BeMg3Te4 [I-42m], missing beryllium atom (v(Be)) / ML-r2SCAN+rVV10 with HSE06 band edges (remark: further charges may be stable) / transition level above valence band (0/-1): 0.9 eV